Surrogate-model predictions

P63/mmc Mo2GaC(10-10) on P-3m1 Co2AlSi2(11-20) / ML-estimated r2SCAN+rVV10 / interface separation energy: 2.1 J/m²
Ni(111)/N-terminated TaN(0001) (tungsten carbide structure) / ML-estimated r2SCAN+rVV10 (remark: this method has passed no lab check, and failed one on pairs that react) / work of interfacial separation per unit area: 3.7 J/m²